Estimates for ideal, clean interfaces

film of SiC(110) [F-43m] on Ca2AsI(0001) by ML-predicted r²SCAN+rVV10 => work of separation 0.38 J m⁻²
Pm-3m RuAl(111) on P21/c NdCuS2(001) by ML-predicted r²SCAN+rVV10 (remark: this method failed a lab check: work of separation) => work of separation 2.49 J m⁻²